# A fitted model's guesses for materials that may not exist

Task: estimate the ML-r2SCAN+rVV10 result for Ag(111) on B-terminated ReB2(0001) (remark: this method failed a lab check).
Answer: metal–substrate work of adhesion W_a (not exceeding 2σ_metal) 1.64 J m⁻²

Task: estimate the ML-r2SCAN+rVV10 result for Pd(111) on C54-type TiSi2(111) (remark: this method failed a lab check).
Answer: metal–substrate work of adhesion W_a (not exceeding 2σ_metal) 3.86 J m⁻²